ML-r2SCAN gives FeRu/amorphous hafnium oxide (remark: a learned potential made the glass; this method failed a lab check) a WF_eff of 4.32 eV. ML-r2SCAN gives a dilute Zr impurity in tetragonal elemental tin in I41/amd a solution enthalpy referenced to the pure solute element of 0.24 eV. ML-r2SCAN predicts that rhombohedral Cd3CoAlO6 in R3m has a κ_L (avg., isotopically pure, 300 K, r2SCAN-BTE) of 8.0 W m⁻¹ K⁻¹. ML-DD-RSH-CAM with spin-orbit coupling predicts that rhombohedral PuHfZn2IO5 in R-3 has an estimated band gap of 3.42 eV. ML-HSE06 predicts that Zr on Y's site in Y2O3 in Pnma (remark: further charges may be stable) has a transition level ε(+1/0) measured from the VBM of 4.17 eV. ML-r2SCAN with HSE06 band edges gives N on Si's site in RaSi6ON8 in Imm2 (remark: further charges may be stable) a transition level ε(0/-1) measured from the VBM of 2.26 eV. ML-r2SCAN+rVV10 gives a-Ti0.85Si0.1Bi0.05Ox (remark: a learned potential made the glass) a dens. of 4.04 g cm⁻³. ML-r2SCAN gives MnNi12Ga3 in P4/mmm a plasma frequency of 3.77 eV. ML-r2SCAN predicts that orthorhombic VMnNiIr in Pmmm has an estimated band gap of 0.00 eV. ML-RPBE gives the (130) face of orthorhombic Hf3SnN in Cmcm a DFT-RPBE CH3 adsorption energy of -0.16 eV. ML-HSE06 gives antisite Mg on the K sublattice (MgK) in tetragonal K2MgSnSe4 in I-4 (remark: further charges may be stable) a transition level ε(+1/0) measured from the VBM of 2.06 eV. ML-r2SCAN+rVV10 gives a-S0.42Se0.31Si0.27 (remark: a learned potential made the glass) a modulus of elasticity in tension of 11.3 GPa. ML-r2SCAN with HSE06 band edges gives a NbCr2/SiGe(001) Schottky junction (remark: this method failed a lab check) an electron injection barrier of 0.59 eV. an ML model of a calculation of effective masses (r2SCAN on HSE06's structure, without spin-orbit coupling) gives orthorhombic Li2SbGeO3N in Pmn21 an average hole effective mass of 1.79 m₀. ML-r2SCAN gives the (110) face of tetragonal AgPdRhF6 in P42nm a VBM depth below vacuum of 6.63 eV. ML-r2SCAN predicts that Ba2YBiO6 in C2/m (temperature: 300) has a κ_L (avg., isotopically pure, 300 K, r2SCAN-BTE) of 1.65 W m⁻¹ K⁻¹. ML-r2SCANh gives monoclinic Ca3P3N7 in P2/c a high-frequency dielectric constant of 4.15. ML-r2SCAN gives orthorhombic Hf3S3N2 in Cmc21 (T = 300 K) a lattice thermal conductivity κ_l in the absence of isotopic disorder of 8.4 W m⁻¹ K⁻¹. ML-r2SCAN+rVV10 gives monoclinic Na2NbSe3 in C2/m a hole effective mass m_h* of 2.99 m₀. ML-r2SCAN predicts that orthorhombic CaScF5 in Immm has a m_e* of 3.7 m₀. ML-r2SCAN predicts that triclinic beryllium silicon nitride in P1 has an enthalpy of formation of -1.38 eV per atom. ML-r2SCAN+rVV10 gives aluminum(110) [Fm-3m]/arsenic triselenide (010) [P21/c] (remark: this method failed a lab check) an ideal work of separation of 0.72 J/m². ML-r2SCAN gives tetragonal CaSc4 in I4/mmm a bulk elastic modulus of 41.2 GPa. ML-r2SCAN gives orthorhombic Ta8FeRh3 in C222 an enthalpy of formation of -0.29 eV per atom.